Learned estimates of DFT results for possibly hypothetical materials

Li4IrW2 (space group Cmcm) by ML-r2SCAN, quasi-harmonic to first order → average linear CTE at room temperature (r2SCAN) 17.8 10⁻⁶/K
Cu2Sc2O5 (space group Pna21) by ML-HSE06 → electronic dielectric constant 4.38
ScAs on a ZnSe (001) substrate by ML-r²SCAN → interface energy 0.00 J/m²
Rh3IrGa4Y2 (space group P-4) by ML-r²SCAN → plasma energy ħω_p 3.97 eV
In0.6875Al0.3125P/Al0.4375Ga0.5625As0.4375Sb0.5625 on InP(001) by ML-HSE06 + SOC (remark: this method failed a lab check) → ΔE_c (Al0.4375Ga0.5625As0.4375Sb0.5625 relative to In0.6875Al0.3125P) 0.25 eV
RhSi on a β-Ga2O3 (001) substrate by ML-r2SCAN with HSE06 band edges (remark: this method failed a lab check) → electron Schottky barrier 0.51 eV
ordered CdZrAs0.5P1.5 (space group C2), Li at the Zr position, optimal growth conditions for forming the defect by ML-r2SCAN with HSE06 band edges (remark: further charges may be stable) → E_form (E_F at midgap) 1.69 eV
amorphous SiO2/HfO2 interface modified by an oxide layer of 50 at.% Ba and 50 at.% Sm on a cation basis by ML-r²SCAN (remark: a learned potential made the glass; this method failed a lab check; the HfO2 is largely crystalline) → threshold-voltage change (ΔV_TH) -1.003 V
1L-WS2 supported on HfN (100) by ML-r2SCAN+rVV10 with HSE06 band edges (remark: this method failed a lab check) → electron Schottky barrier 0.29 eV
PbSc2S (space group R3m) by ML-r²SCAN → estimated band-gap energy 0.00 eV
OsSb2O7 (space group Pnna) by ML-r2SCAN+rVV10 → estimated band-gap energy 0.14 eV
GaY3O6 (space group Cmc21) by ML-r2SCAN, quasi-harmonic to first order → average linear CTE at room temperature (r2SCAN) 8.4 10⁻⁶/K
crystalline Ru3Al on amorphous HfO2 with 7 O/nm² between them by ML-r²SCAN (remark: a learned potential made the glass; this method failed a lab check) → metal gate effective work function 4.86 eV
film of TaNi3 (010) on Al5C3N (0001) by ML-r2SCAN+rVV10 with HSE06 band edges (remark: this method failed a lab check) → electron Schottky barrier 0.73 eV
SmSI (0001) covered by Ru (10-10) by ML-r2SCAN+rVV10 (remark: this method failed a lab check) → interfacial work of separation 0.64 J/m²
LaGaO3 (110) on a PrBr3 (10-10) substrate by ML-r2SCAN+rVV10 with HSE06 band edges (remark: 4f levels left out) → ΔE_v (LaGaO3 relative to PrBr3) -0.51 eV
Ga3InMgSi2O11 (space group Cmce) by ML-HSE06 → electronic dielectric constant 3.09
K2SbCOCl5(100) surface (space group Pnma), from the bulk band edges by ML-r2SCAN+rVV10 → ionization energy 6.65 eV
amorphous Ge42Sr38La20 oxynitride with 33% N by ML-r²SCAN (remark: a learned potential made the glass) → ΔE_form -2.21 eV/atom
U2BaRb3O8 (space group P-3m1) by ML-r²SCAN → ΔE_f -2.93 eV/atom
AgAs2 (space group C2/m) by ML-r²SCAN → plasma energy ħω_p 4.09 eV
InAs0.75P0.25/Al0.125Ga0.875As0.1875Sb0.8125 on GaSb(001) by ML-HSE06 + SOC (remark: this method failed a lab check) → ΔE_v (InAs0.75P0.25 relative to Al0.125Ga0.875As0.1875Sb0.8125) -0.53 eV
amorphous As53Al47 oxide by an ML model of a learned potential → mass per unit volume 3.28 g cm⁻³
Bi2Pd(010) surface (space group C2/m) by ML-r²SCAN → vacuum work function 4.13 eV